Values estimated by a neural network for materials that may not exist.

| Formula | Symmetry | Case | Functional | Remark | VBM depth below vacuum [eV] |
|---|---|---|---|---|---|
| neodymium hafnium rhodium oxide Nd₂HfRhO₆ | P2₁/c | (100) slab | ML-DFT-r2SCAN | 4f levels left out | 4.08 |
| barium lanthanum selenide BaLa₂Se₄ | Cmcm | (130) slab | ML-DFT-r2SCAN | - | 4.84 |
| LiPuNiSiTe4 | I-4 | (100) surface | ML-DFT-r2SCAN | - | 4.88 |
| CO2 | P42/mnm | (101) surface | ML-DFT-r2SCAN | - | 9.22 |
| (010)-oriented AsMg₂Sb surface | Pca2₁ | - | ML-r²SCAN+rVV10 | - | 4.49 |
| C13H16O4S | P21 | (100) surface | ML-DFT-r2SCAN | - | 5.42 |
| AgAuS | Cmme | (312) surface | ML-DFT-r2SCAN | - | 5.66 |
| CoAl2O4 | P42/mbc | (210) surface | ML-DFT-r2SCAN | - | 4.74 |
| lithium gallium carbide LiGaC | F-43m | (110) slab | ML-DFT-r2SCAN | - | 3.49 |
| (110)-oriented BiGeRbS₄ surface | P4/nbm | - | ML-r²SCAN+rVV10 | - | 4.50 |
| lithium chromium tin sulfide LiCrSnS₄ | Imma | (010) slab | ML-DFT-r2SCAN | - | 5.98 |
| (001)-oriented Al₁₀O₁₉Si₂ surface | Pm | - | ML-DFT-r2SCAN | - | 7.61 |
| (11-20)-oriented O₆SZn₇ surface | R3m | - | ML-DFT-r2SCAN | - | 6.14 |
| HfSnSe3 | P21/c | (100) surface | ML-DFT-r2SCAN | - | 5.09 |
| (110)-oriented F₄NpO surface | I4/m | - | ML-r²SCAN+rVV10 | - | 8.94 |
| silver tantalum telluride Ag₃TaTe₄ | P-43m | (111) slab | ML-r²SCAN+rVV10 | - | 4.92 |